Source of all values: a machine-learned model estimating the named method's output, not calculations or measurements. Some random noise has been added.

We report the estimated r2SCAN dopant segregation energy for Sb on a host lattice site at the Ge(110) face beneath a layer of W (bcc) (remark: an idealized interface) as -1.4 eV.
Estimated dopant segregation energy for the Mo₃Si (A15)/Si(110) interface with an interstitial Au atom (remark: an idealized interface) (estimated r2SCAN): about -2.59 eV.
The estimated r2SCAN number for the segregation energy (negative when the best interface site is more stable than a site inside the semiconductor) of Al on a host lattice site at the interface of Si(111) with an overlayer of Ca₂N (remark: an idealized interface) is -0.8 eV.
We consider the Mg_Ge substitutional defect at the boundary between Ge(111) and a film of Ag (remark: an idealized interface), for which the estimated r2SCAN bulk-to-interface transfer energy (dopant energy at the best interface site minus that in the semiconductor) is -0.8 eV.
With exchange and correlation described by estimated r2SCAN, the interfacial segregation energy for the Fe interstitial where Ba (bcc) meets Si(100) (remark: an idealized interface) is -1.4 eV.
For the segregation energy per dopant atom of the Co_i defect sitting between the V₃Pt film and the Si(111) surface (remark: an idealized interface), estimated r2SCAN yields -1.74 eV.
This section concerns substitutional In on the Si site at the plane of contact between RhSi (FeSi type) and SiGe(110) (remark: an idealized interface), whose best-site segregation energy in estimated r2SCAN is about -1.10 eV.
With the estimated r2SCAN functional, the segregation energy (negative when the best interface site is more stable than a site inside the semiconductor) for Cu at an interstitial site sitting between the MoSi₂ film and the Ge(100) surface (remark: an idealized interface) works out to -1.8 eV.
Here the dopant segregation energy (best interface site relative to the semiconductor interior, negative if the interface is preferred) for an interstitial Pt atom at the interface of Ge(110) with an overlayer of Ni₃Sn₄ (remark: an idealized interface) is given by estimated r2SCAN as about -2.35 eV.
Here the interface segregation energy for an interface between YSi and Ge(100) containing substitutional N on the Ge site (remark: an idealized interface) is given by estimated r2SCAN as -3.9 eV.
[estimated r2SCAN] The segregation energy for interstitial Ru at the plane of contact between WNi₄ (relaxed from COD 1523560) and Si(111) (remark: an idealized interface) is about -1.9 eV.
The predicted interface segregation energy (referenced to the dopant inside the semiconductor, negative if the best interface site attracts it) for an interstitial Ag atom at the interface between ScCu and Si(100) (remark: an idealized interface), using estimated r2SCAN, is -2.5 eV.
Property: minimum segregation energy (interface minus semiconductor interior, at the most favourable site); system: one Cu atom in an interstitial position at the interface of Si(100) with an overlayer of Ta₂AlC (remark: an idealized interface); estimated r2SCAN value: -1.8 eV.
For the energy of segregation (dopant at the optimal interface site minus dopant in the semiconductor) of the W_i defect at the plane of contact between Cu (fcc) and Si(110) (remark: an idealized interface), estimated r2SCAN yields -2.0 eV.
